ML estimates for possibly hypothetical materials:

| Formula | Symmetry | System | Functional | Remark | Result |
|---|---|---|---|---|---|
| amorphous Si24.3Ti7.1Y2.4O66.3 | - | - | ML-DFT (r2SCAN) | a learned potential made the glass | formation energy E_f -3.01 eV atom⁻¹ |
| tetragonal SrPdSn2Si | I4mm | - | ML-DFT (r2SCAN) | - | shear modulus μ 31.0 GPa |
| CuAuSc2S4 | Pmc21 | - | ML-DFT (r2SCAN) | - | hole effective mass 1.06 m_e |
| InAs–Al0.625In0.375As heterointerface, strained to InP (001) | - | - | ML-HSE06 with spin–orbit coupling | this method failed a lab check | conduction band discontinuity ΔEc (positive if higher in the second layer) 0.87 eV |
| triclinic Li2C2O4·6H2O | P-1 | - | ML-r2SCAN+rVV10 | - | K0 28.0 GPa |
| SrAg9Cu2 | I41/amd | - | ML-DFT (PBEsol) | - | predicted band-gap energy 0.00 eV |
| hexagonal ordered Ba0.5Sr0.5Pt (0001) surface | P-6m2 | - | ML-DFT (PBEsol) | - | surface energy γ 0.61 J/m2 |
| monoclinic C13H13IO2S | P2_1 | - | ML-hybrid DFT (HSE06) | - | predicted band-gap energy 4.17 eV |
| Fd-3m Ge(100) on Cmc21 Ge2ON2(100) | - | - | ML-r2SCAN+rVV10 with HSE06 band edges | - | valence band discontinuity ΔEv (positive if higher in the film) 2.59 eV |
| trigonal Ge3C3Sb2 (0001) surface | P-3m1 | - | ML-r2SCAN+rVV10 | - | work function 4.19 eV |
| amorphous B55Si34Ca11 oxide | - | - | ML-DFT (r2SCAN) | a learned potential made the glass | dielectric constant κ (static) 4.70 |
| rhombohedral ZnGa4As4S | R3m | carbon incorporated on the arsenic sublattice | ML-r2SCAN with HSE06 band edges | further charges may be stable | acceptor ionization energy (-/0) 0.03 eV |
| orthorhombic NaAlTe2 | Ima2 | - | ML-HSEsol | - | εs 10.4 |
| cubic ScTiPd2 | Fm-3m | - | ML-DFT (r2SCAN) | - | resistivity ρ at 300 K 47 μΩ-cm |
| monoclinic K3Y2ScS6 | C2/m | - | ML-DFT (r2SCAN) | - | high-frequency dielectric constant ε∞ (r2SCAN) 4.65 |
| Nb2In5 | Cmmm | (010) surface | ML-DFT (r2SCAN) | - | surface energy γ 1.02 J/m2 |
| amorphous Nb61Ta39 oxide | - | - | ML-DFT (r2SCAN) | a learned potential made the glass | dielectric constant κ (static) 22.1 |
| tetragonal Mg9InGa2 | P4/mmm | - | ML-DFT (r2SCAN) | - | K0 46.6 GPa |
| Pm-3m PrHg(100) on P21/c As2S3(010) | - | - | ML-r2SCAN+rVV10 with HSE06 band edges | this method failed a lab check; 4f levels left out | n-type barrier height 1.32 eV |
| tetragonal ordered Zn0.75Mg0.25Se | I-42m | - | ML-DFT (r2SCAN) | - | εs 8.7 |
| YB12(111) on HgCdTe2(112) [zincblende (110)], fit 3 | - | - | ML-r2SCAN+rVV10 | this method failed a lab check | work of separation per unit area 1.24 J/m2 |
| hexagonal CsYTe2 | P6_3/mmc | - | ML-DFT (r2SCAN) | - | high-frequency dielectric constant ε∞ (r2SCAN) 5.77 |
| orthorhombic Si8Ge3P4H6 | Cmce | - | ML-DFT (r2SCAN) | - | conduction-band effective mass 0.71 m_e |
| cubic Ho3InSb (210) surface | Pm-3m | - | ML-DFT (r2SCAN) | - | surface energy γ 1.09 J/m2 |